Machine-learning estimates, not calculations

* bixbyite In2O3 (space group No. 206), complex of a substitutional Mg impurity at the In site and vanadium in an interstitial position: surrogate HSE06 E_b ((Mg_In-vanadium_i)⁺¹ from Mg_In⁻¹ + vanadium_i⁺², > 0 is attractive) 1.3 eV